Surrogate-model predictions

Interstitial Na next to the O self-interstitial in alpha-aluminum(III) oxide was studied in surrogate hybrid DFT (HSE06), where its binding energy (positive if they attract) (between neutral defects) equals 4.33 eV.
A P atom occupying a Ga lattice site next to a P atom occupying an O lattice site in beta-gallium sesquioxide (C2/m, no. 12) was studied in estimated hybrid DFT (HSE06), where its binding energy (positive if they attract) (between neutral defects) equals 2.44 eV.
Within surrogate hybrid DFT (HSE06), an Al atom occupying a Hf lattice site next to interstitial Fe in monoclinic hafnium(IV) oxide is found to have a binding energy (positive if they attract) (Fermi level at the host's own trapped hole's level) of 0.96 eV.
The Ga self-interstitial next to the N self-interstitial in gallium mononitride (GaN) was studied in surrogate hybrid DFT (HSE06), where its binding energy (positive if they attract) (Ga_i(+2) + N_i(0) → Ga_i–N_i(+2)) equals 2.69 eV.
Within surrogate hybrid DFT (HSE06), interstitial Cu next to interstitial Cu in α-quartz silicon(IV) oxide is found to have a binding energy (positive if they attract) (Cu_i(-1) + Cu_i(-1) → Cu_i–Cu_i(-2)) of 0.05 eV.
Within surrogate hybrid DFT (HSE06), Ca on Mg's site next to interstitial N in MgO (Fm-3m) is found to have a binding energy (positive if they attract) (Ca_Mg(0) + N_i(+1) → Ca_Mg–N_i(+1)) of 0.23 eV.
Substitutional P next to interstitial Ni in elemental silicon (Si) was studied in surrogate hybrid DFT (HSE06), where its binding energy (positive if they attract) (P_Si(+1) + Ni_i(0) → P_Si–Ni_i(+1)) equals -0.08 eV.
Within ML-hybrid DFT (HSE06), an Au atom occupying a Ge lattice site next to a Pt atom occupying a Si lattice site in zinc-blende Si0.5Ge0.5 (an ordered alloy) is found to have a binding energy (positive if they attract) (between neutral defects) of 1.17 eV.
An As atom occupying an Al lattice site next to interstitial Ni in aluminium nitride (AlN) was studied in ML-estimated hybrid DFT (HSE06), where its binding energy (positive if they attract) (Fermi level at mid-gap) equals 0.4 eV.
A Re atom occupying an In lattice site next to a Sn atom occupying an In lattice site in indium monophosphide (InP) was studied in surrogate hybrid DFT (HSE06), where its binding energy (positive if they attract) (Re_In(+2) + Sn_In(+1) → Re_In–Sn_In(+3)) equals -0.55 eV.
An I atom occupying a N lattice site next to an In atom occupying a B lattice site in hexagonal boron nitride was studied in ML-predicted hybrid DFT (HSE06), where its binding energy (positive if they attract) (I_N(0) + In_B(-2) → I_N–In_B(-2)) equals 2.27 eV.
A Sc atom occupying an In lattice site next to a Sn atom occupying a Zn lattice site in monoclinic indium gallium zinc oxide (InGaZnO4) (P2/m, no. 10) (an ordered alloy) was studied in estimated hybrid DFT (HSE06), where its binding energy (positive if they attract) (Sc_In(0) + Sn_Zn(+2) → Sc_In–Sn_Zn(+2)) equals 0.07 eV.
A K atom occupying a Si lattice site next to a Se atom occupying a Si lattice site in 4H-carborundum was studied in ML-estimated hybrid DFT (HSE06), where its binding energy (positive if they attract) (K_Si(-2) + Se_Si(+1) → K_Si–Se_Si(-1)) equals 2.58 eV.
Within ML-predicted hybrid DFT (HSE06), a Te atom occupying a S lattice site next to interstitial F in 2H-moly disulfide is found to have a binding energy (positive if they attract) (between neutral defects) of 0.19 eV.
Within estimated hybrid DFT (HSE06), a Sr atom occupying a Be lattice site next to interstitial Li in wurtzite beryllium monoxide (P63mc, no. 186) is found to have a binding energy (positive if they attract) (Sr_Be(+1) + Li_i(+1) → Sr_Be–Li_i(+2)) of -0.2 eV.
Within ML-estimated hybrid DFT (HSE06), a P atom occupying a Zr lattice site next to an Y atom occupying a Zr lattice site in m-zirconium(IV) oxide is found to have a binding energy (positive if they attract) (P_Zr(+1) + Y_Zr(-1) → P_Zr–Y_Zr(0)) of 0.57 eV.